Output of a DFT surrogate for real and hypothetical materials (not calculations):

Q: What does ML-r2SCAN give for AlBO3 (Cc, No. 9)?
A: The bulk modulus is 131 GPa.

Q: What does ML-r2SCAN give for Ni5Pd4 (C2/m, No. 12)?
A: The bulk modulus is 187 GPa.

Q: What does ML-r2SCAN give for La2Au3Ga2 (Cmcm, No. 63)?
A: The bulk modulus is 87 GPa.

Q: What does ML-r2SCAN give for Sr4Al8Fe3Si8 (Fddd, No. 70)?
A: The bulk modulus is 80 GPa.

Q: What does ML-PBEsol give for Zr8CuSn2Pb2 (P4/m, No. 83)?
A: The bulk modulus is 111 GPa.

Task: estimate the ML-r2SCAN result for Sc4HfN4 (I4/m, No. 87).
Answer: bulk modulus 180 GPa

Task: estimate the ML-r2SCAN result for Rh2Pt (Pnma).
Answer: bulk modulus 276 GPa

Task: estimate the ML-r2SCAN result for HfTaTi6In (R3, No. 146).
Answer: bulk modulus 116 GPa